## Y3Ir2Au3 (P4/mmm)
ML-r2SCAN results
bulk modulus K: 122 GPa

## Bi2Se3 homobilayer
ML-r2SCAN+rVV10 results
remark: this method failed a lab check
separation work: 0.287 J m-2

## orthorhombic KAs (001)/fcc Cu (100)
ML-r2SCAN+rVV10 results
remark: this method failed a lab check
interface separation energy: 0.86 J m-2

## Sr2Ta2O7 (P21)
ML-r2SCAN results
hole effective mass: 4.5 m_0